Surrogate-model predictions

* beta-Si₃N₄ (P6₃/m, No. 176), vacancy-potassium pair (V_Si–Kᵢ): ML-estimated HSE06 E_bind ((V_Si-Kᵢ)²⁻ formed from V_Si³⁻ + Kᵢ¹⁺, isolated defects minus complex) 3.99 eV
* CdTe (F-43m), Y migration by the vacancy mechanism, zinc-blende, on Cd's site, paired with a vacancy of Cd, charge -1: ML-predicted HSE06 migration barrier 1.6 eV
* HfZrO4 (Pc), N on O's site next to O on Zr's site, an ordered alloy: ML-HSE06 (remark: shallow levels aren't counted) (3+/2+) CTL above the VBM 2.05 eV
* LiTaO₃ (R3c, No. 161), silver diffusing interstitially, rhombohedral, q = 0: ML-predicted r2SCAN migration barrier 1.17 eV
* 2H-WSe₂ (P6₃/mmc, No. 194), arsenic-calcium pair (As_W–Ca_W): ML-HSE06 E_bind ((As_W-Ca_W)¹⁻ formed from As_W¹⁻ + Ca_W⁰, isolated defects minus complex) 0.87 eV
* Si (Fd3̄m, No. 227), boron diffusing interstitially, diamond-cubic, q = +3: ML-predicted HSE06 migration barrier 0.51 eV
* theta-Al2O3 (C2/m), In on Al's site next to interstitial Cu: estimated HSE06 E_bind ((In_Al-Cuᵢ)³⁺ formed from In_Al⁰ + Cuᵢ³⁺, isolated defects minus complex) -0.01 eV
* monoclinic HfO2 (P21/c), Sc on Hf's site next to interstitial Ni: ML-predicted HSE06 (remark: shallow levels aren't counted) (1+/0) CTL above the VBM 2.53 eV
* sinoite (Si₂N₂O), cadmium-zinc pair (Cd_Si–Zn_Si): estimated HSE06 (remark: shallow levels aren't counted) (1+/0) CTL above the VBM 0.24 eV
* HfSiO₄ (I4₁/amd, No. 141), oxygen-vacancy-assisted migration of oxygen-site nitrogen, zircon-type, q = +3: ML-r2SCAN migration barrier 2.15 eV
* wurtzite AlN, gallium-zinc pair (Ga_N–Zn_Al): ML-estimated HSE06 (remark: shallow levels aren't counted) (1-/2-) CTL above the VBM 4.3 eV
* α-quartz SiO₂ (P3₂21, No. 154), copper-oxygen pair (Cuᵢ–Oᵢ): ML-predicted HSE06 (remark: shallow levels aren't counted) (1+/0) CTL above the VBM 2.85 eV
* wurtzite GaN (P6₃mc, No. 186), boron-silicon pair (B_Ga–Si_N): ML-estimated HSE06 E_bind ((B_Ga-Si_N)⁴⁺ formed from B_Ga¹⁺ + Si_N³⁺, isolated defects minus complex) 2.69 eV
* CaF₂ (Fm3̄m, No. 225), hafnium-magnesium pair (Hf_Ca–Mg_Ca): ML-HSE06 (remark: shallow levels aren't counted) (2+/1+) CTL above the VBM 7.32 eV
* 4H-SiC (P63mc), interstitial F next to interstitial N: ML-estimated HSE06 E_bind (p-type limit, EF = Ev, isolated defects minus complex) 1.58 eV
* alpha-quartz GeO₂, scandium-zirconium pair (Sc_Ge–Zr_Ge): ML-estimated HSE06 E_bind ((Sc_Ge-Zr_Ge)⁰ formed from Sc_Ge⁰ + Zr_Ge⁰, isolated defects minus complex) 0.41 eV
* SiGe (F-43m), La migration by the interstitial mechanism, ordered zinc-blende, charge +3: ML-predicted r2SCAN migration barrier 1.56 eV
* InGaAs₂ (P4̄m2, No. 115), ruthenium diffusing interstitially, ordered zinc-blende, q = +4: ML-predicted r2SCAN migration barrier 1.37 eV
* β-Ga2O3 (C2/m), In on Ga's site next to interstitial Cu: ML-predicted HSE06 E_bind ((In_Ga-Cuᵢ)²⁺ formed from In_Ga⁰ + Cuᵢ²⁺, isolated defects minus complex) -0.03 eV
* ceria (CeO₂), carbon-nickel pair (Cᵢ–Niᵢ): surrogate HSE06 (remark: shallow levels aren't counted) (5+/4+) CTL above the VBM 1.61 eV
* C (Fd3̄m, No. 227), carbon-vacancy-assisted migration of carbon-site aluminum, diamond-cubic, q = +1: ML-predicted HSE06 migration barrier 9.33 eV
* rhombohedral LaAlO₃, fluorine-zirconium pair (F_O–Zr_Al): estimated HSE06 E_bind (neutral defects, isolated defects minus complex) 0.13 eV
* In₂O₃ (Ia3̄, No. 206), oxygen-vacancy-assisted migration of oxygen-site phosphorus, bixbyite, q = -1: surrogate r2SCAN migration barrier 2.74 eV
* zinc blende GaAs, gallium-lithium pair (Gaᵢ–Liᵢ): ML-predicted HSE06 E_bind (n-type limit, EF = Ec, isolated defects minus complex) 0.25 eV
* wurtzite ZnO (P63mc), Ga on Zn's site next to Zn on O's site: surrogate HSE06 (remark: shallow levels aren't counted) (5+/3+) CTL above the VBM 0.54 eV
* zircon-type ZrSiO₄, aluminum-beryllium pair (Al_Si–Be_Zr): ML-estimated HSE06 E_bind ((Al_Si-Be_Zr)³⁻ formed from Al_Si¹⁻ + Be_Zr²⁻, isolated defects minus complex) -0.44 eV
* m-ZrO₂, copper-germanium pair (Cu_Zr–Ge_Zr): surrogate HSE06 E_bind (EF = Ev + Eg/2, isolated defects minus complex) 0.52 eV
* zinc blende InP, oxygen-antimony pair (O_P–Sb_In): ML-predicted HSE06 E_bind (neutral defects, isolated defects minus complex) 1.29 eV
* C-type Sc₂O₃, tungsten-chromium pair (W_Sc–Crᵢ): ML-HSE06 (remark: shallow levels aren't counted) (2+/1+) CTL above the VBM 3.66 eV
* c-BN, strontium-lithium pair (Sr_B–Liᵢ): estimated HSE06 (remark: shallow levels aren't counted) (2+/1+) CTL above the VBM 0.28 eV